Within ML-r²SCAN, Sn2Hg3Ge3S8 [P-43m] is found to have a high-frequency dielectric constant of 8.
Na4Mg3Zr2Se9 [P-1] was studied in ML-r²SCAN, where its r2SCAN high-frequency relative permittivity equals 6.6.
Within ML-HSE06, on the structure from r2SCAN, Nd4Be2ZnCu2O11 [C2/m] is found to have a high-frequency dielectric constant of 4.4.
Within ML-r²SCAN, C15H14N2O3 [C2/c] is found to have a high-frequency dielectric constant of 3.0.